Machine-learning estimates for possibly hypothetical materials (not calculations):

With ML-r2SCAN meta-GGA, we obtain for the amorphous SiO$_2$/HfO$_2$ interface modified by an oxide layer of 75 at.% Nd and 25 at.% Th on a cation basis (remark: a learned potential made the glass; this method failed a lab check; the HfO2 is largely crystalline) a Vth change of -0.516 V.

With ML-r2SCAN meta-GGA, we obtain for amorphous SiO2/HfO2 with an oxide layer of Sr (remark: a learned potential made the glass; this method failed a lab check; the HfO2 is largely crystalline) a Vth change of -1.148 V.

With ML-r2SCAN meta-GGA, we obtain for the a-SiO$_2$/a-HfO$_2$ heterostructure with a ternary oxide interlayer of 50 cation% Al and 50 cation% Ho at a cation sheet density of 10.9×10¹⁴ cm⁻² (remark: a learned potential made the glass; this method failed a lab check; the HfO2 is largely crystalline) a Vth change of -0.152 V.

With ML-r2SCAN meta-GGA, we obtain for the amorphous SiO$_2$/HfO$_2$ interface modified by an oxide layer of 75 at.% Yb and 25 at.% Sn on a cation basis (remark: a learned potential made the glass; this method failed a lab check; the HfO2 is largely crystalline) a Vth change of -0.196 V.